Surrogate-model predictions

alpha-quartz SiO2 (space group P3221), S on O's site next to interstitial F by ML-HSE06 hybrid DFT (remark: shallow levels aren't counted) -> charge-state transition level (+/2+) referenced to the VBM 0.43 eV
monoclinic HfO$_2$, oxygen vacancy defect neighboring a native hafnium interstitial by surrogate HSE06 hybrid DFT (remark: shallow levels aren't counted) -> charge-state transition level (4+/6+) referenced to the VBM 2.46 eV
3C-SiC, silver substitutional on carbon neighboring an interstitial nitrogen atom by surrogate HSE06 hybrid DFT (remark: shallow levels aren't counted) -> charge-state transition level (+/2+) referenced to the VBM 0.35 eV
wurtzite GaN, arsenic substitutional on nitrogen neighboring an interstitial fluorine atom by ML-HSE06 hybrid DFT (remark: shallow levels aren't counted) -> charge-state transition level (-/+) referenced to the VBM 1.25 eV
InP (space group F-43m), S migration by the interstitial mechanism, zinc-blende, charge +2 by estimated HSE06 hybrid DFT -> migration barrier 1.39 eV
monoclinic ZrO$_2$ (space group P2$_1$/c, no. 14), carbon substitutional on oxygen neighboring a potassium substitutional on zirconium by ML-HSE06 hybrid DFT -> association energy (positive = bound) for (C$_{O}$–K$_{Zr}$) (q = 0) from C$_{O}$ (q = +3) + K$_{Zr}$ (q = -3) 2.99 eV
wurtzite AlN (space group P63mc), Fe on Al's site next to S on N's site by ML-estimated HSE06 hybrid DFT (remark: shallow levels aren't counted) -> charge-state transition level (-/0) referenced to the VBM 5.57 eV
alpha-Al$_2$O$_3$, titanium substitutional on aluminum neighboring an interstitial beryllium atom by estimated HSE06 hybrid DFT (remark: shallow levels aren't counted) -> charge-state transition level (2+/3+) under the CBM 5.01 eV
β-Ga$_2$O$_3$, barium substitutional on gallium neighboring a selenium substitutional on oxygen by ML-predicted HSE06 hybrid DFT (remark: shallow levels aren't counted) -> charge-state transition level (+/3+) referenced to the VBM 1.49 eV
indium oxide (In$_2$O$_3$) (space group Ia$\bar{3}$, no. 206), Ag$_{i}$ diffusion, bixbyite, q=+2 by ML-HSE06 hybrid DFT -> migration barrier 0.82 eV